Machine-learning estimates, not calculations

According to ML-predicted r²SCAN+rVV10, cubic LaCd (100) on cubic Laves phase YRh₂ (100) has a work of separation of 3.46 J/m². According to ML-predicted r²SCAN+rVV10, hexagonal YCu₅ (101̄0) on hexagonal molybdenum phosphide (101̄1) has a work of separation of 3.32 J/m². According to ML-predicted r²SCAN+rVV10, P-3m1 Ti2O(10-10) on Pmmn TaNi3(010) has a work of separation of 5.26 J/m². According to ML-predicted r²SCAN+rVV10, Fm-3m Co2FeSi(110) on Fm-3m InTe(110) has a work of separation of 1.88 J/m². According to ML-predicted r²SCAN+rVV10, cubic LaZn (110) on β-Co (111) has a work of separation of 3.15 J/m². According to ML-predicted r²SCAN+rVV10, hexagonal Sc₅Ge₃ (101̄1) on β-MoTe₂ (001) has a work of separation of 1.14 J/m². According to ML-predicted r²SCAN+rVV10, monoclinic strontium pyroborate (101) on trigonal barium antimonate (101̄1) has a work of separation of 0.93 J/m². According to ML-predicted r²SCAN+rVV10, I4/mmm HfH2(101) on Fddd RuAl2(101) (remark: this method failed a lab check: work of separation) has a work of separation of 2.62 J/m². At the ML-predicted r²SCAN+rVV10 level, hexagonal niobium nitride (101̄0) on trigonal Ni₂In₃ (0001) shows a work of separation of 1.15 J/m². According to ML-predicted r²SCAN+rVV10, rhombohedral diyttrium carbide (101̄4) on cubic iron rhodium (100) has a work of separation of 2.84 J/m². At the ML-predicted r²SCAN+rVV10 level, tetragonal FeNi (001) on hexagonal Hf₅Ge₃ (0001) shows a work of separation of 3.62 J/m². At the ML-predicted r²SCAN+rVV10 level, α-Ti₃AlC₂ (0001) on anti-ThCr2Si2-type Gd₂BiO₂ (001) shows a work of separation of 3.46 J/m².